Ti₂CoNiRh₂Ga₂ (P4̄m2) / ML-r²SCAN / longitudinal sound velocity: 5.67 km/s
Sn₂Ir₂Ru₂AuSe (I4̄m2) / ML-r²SCAN / E: 160 GPa
Hf₅In₃Fe₅Ag₂Ir₅ (I4/mmm) / ML-r²SCAN / density of states at the Fermi level: 0.451 per eV per atom
Cr₄RuIr (F4̄3m) / ML-r²SCAN / cohesive energy (E_coh): 4.48 eV/atom
FeCo3Be4 (Cmcm) / ML-r²SCAN / smallest principal Drude plasma energy ħω_p: 3.94 eV
CaCuAu₄Mg₂ (R3̄m) / ML-r²SCAN / mean sound velocity v_m: 1.65 km/s
Cd₃BiAu₃S₇O₆ (P1̄) / ML-r²SCAN / bandgap pressure coefficient α_P: -16 meV/GPa
Sc₂RuN₃ (Pca2₁) / ML-r²SCAN / Curie-Weiss temperature θ_CW: -39 K
RaCaMg₂O₄ (Amm2) / ML-r²SCAN shifted to the HSE06 gap / refractive index along the c axis at 589 nm: 1.86
CsNaSn₂As₂ (P3m1) / ML-r²SCAN+rVV10 / hole effective mass in the ab plane: 1.03 mₑ
BiCaO₂Cl (P2₁/m) / ML-r²SCAN+rVV10 / κ_ph,min: 0.557 W/(m·K)
Bi3Ge2 (Pnma) / ML-r²SCAN / ε′(633 nm): -9.6